Values estimated by a neural network for possibly hypothetical materials (not first-principles results):

Compound  Space group  Theory  Strongest infrared line [cm-1]
orthorhombic BaAg₂SnSe₄  I222, #23  ML-r²SCAN+rVV10 and r²SCAN  222
triclinic HfZr₂SiO₈  P1, #1  ML-r²SCAN+U and HSE06  695